Q: What does ML-r2SCAN+rVV10 give for TaCuGe24Si32P6 (P1)?
A: The electron effective mass m* is 0.51 mₑ.

Task: estimate the ML-DFT (r2SCAN) result for AlHSiO4 (P2/m).
Answer: electron effective mass m* 0.44 mₑ

Task: estimate the ML-r2SCAN+U result for BaSrTm4FeCuO10 (Pnma).
Answer: electron effective mass m* 19.4 mₑ

Q: What does ML-r2SCAN+rVV10 give for CsTlIn3BBr8 (Pnnm)?
A: The electron effective mass m* is 0.70 mₑ.

Task: estimate the ML-DFT (r2SCAN) result for Ca2TiSe4 (P21).
Answer: electron effective mass m* 1.96 mₑ

Q: What does ML-DFT (r2SCAN) give for Tl2WO4 (I4/mmm)?
A: The electron effective mass m* is 0.52 mₑ.

Task: estimate the ML-r2SCAN+rVV10 result for CeLuH2At4 (P-6m2).
Answer: electron effective mass m* 19.3 mₑ

Task: estimate the ML-r2SCAN+rVV10 result for Cu2TeCl2 (R3).
Answer: electron effective mass m* 1.26 mₑ

Task: estimate the ML-r2SCAN+rVV10 result for Na2ScCrSe4 (Pmmm).
Answer: electron effective mass m* 1.00 mₑ

Q: What does ML-r2SCAN+rVV10 give for Tl3Bi2ScS6 (C2/m)?
A: The electron effective mass m* is 0.30 mₑ.

Q: What does ML-r2SCAN+rVV10 give for H7BrN2Cl2O5 (P-1)?
A: The electron effective mass m* is 2.8 mₑ.

Q: What does ML-DFT (r2SCAN) give for SrCu2SiSe4 (I222)?
A: The electron effective mass m* is 0.35 mₑ.

Task: estimate the ML-r2SCAN+rVV10 result for CdAlSiAs3 (Cm).
Answer: electron effective mass m* 0.193 mₑ

Q: What does ML-DFT (r2SCAN) give for Tl3Mg2US6 (P1)?
A: The electron effective mass m* is 6.5 mₑ.

Q: What does ML-DFT (r2SCAN) give for BaTa2O3(AsO4)2 (R-3m)?
A: The electron effective mass m* is 0.77 mₑ.

Q: What does ML-r2SCAN+rVV10 give for C21H25NO6 (P1)?
A: The electron effective mass m* is 10.6 mₑ.